Surrogate-model predictions (not first-principles results):

Task: estimate the ML-r2SCAN with HSE06's shift result for melt-quenched amorphous Si₄Sb₁₈B₄₅Se₃₃ (remark: a learned potential made the glass; this method failed a lab check).
Answer: predicted optical band gap (Tauc) 1.5 eV

Task: estimate the ML-r2SCAN with HSE06's shift result for melt-quenched amorphous Ge₁₄As₈S₇₈ (remark: a learned potential made the glass; this method failed a lab check).
Answer: predicted optical band gap (Tauc) 2.4 eV

Q: What does ML-r2SCAN with HSE06's shift give for melt-quenched amorphous Sn₅Sb₁₆Te₇₉ (remark: a learned potential made the glass; this method failed a lab check)?
A: The predicted optical band gap (Tauc) is 0.4 eV.

Task: estimate the ML-r2SCAN with HSE06's shift result for melt-quenched amorphous Ge₅Sb₂₉P₁₀Se₅₆ (remark: a learned potential made the glass; this method failed a lab check).
Answer: predicted optical band gap (Tauc) 1.3 eV

Task: estimate the ML-r2SCAN with HSE06's shift result for amorphous B75La17Sr8 oxide (remark: a learned potential made the glass; this method failed a lab check).
Answer: predicted optical band gap (Tauc) 6.7 eV

Q: What does ML-r2SCAN with HSE06's shift give for melt-quenched amorphous 62.6Al₂O₃·37.4SrO (remark: a learned potential made the glass; this method failed a lab check)?
A: The predicted optical band gap (Tauc) is 5.4 eV.

Task: estimate the ML-r2SCAN with HSE06's shift result for amorphous Co69Ba22Ca9 oxide (remark: a learned potential made the glass; this method failed a lab check).
Answer: predicted optical band gap (Tauc) 3.8 eV

Q: What does ML-r2SCAN with HSE06's shift give for amorphous Cr64Sn36 oxide (remark: a learned potential made the glass; this method failed a lab check)?
A: The predicted optical band gap (Tauc) is 3.6 eV.

Task: estimate the ML-r2SCAN with HSE06's shift result for amorphous Zn42In11As47 (remark: a learned potential made the glass; this method failed a lab check).
Answer: predicted optical band gap (Tauc) 1.0 eV

Task: estimate the ML-r2SCAN with HSE06's shift result for melt-quenched amorphous 67Nb₂O₅·22La₂O₃·11Na₂O (remark: a learned potential made the glass; this method failed a lab check).
Answer: predicted optical band gap (Tauc) 4.4 eV

Q: What does ML-r2SCAN with HSE06's shift give for amorphous Si82Ca18 oxynitride with 31% N (remark: a learned potential made the glass; this method failed a lab check)?
A: The predicted optical band gap (Tauc) is 5.5 eV.

Task: estimate the ML-r2SCAN with HSE06's shift result for melt-quenched amorphous (La₂O₃)₀.₅₄(Bi₂O₃)₀.₄₆ (remark: a learned potential made the glass; this method failed a lab check).
Answer: predicted optical band gap (Tauc) 3.3 eV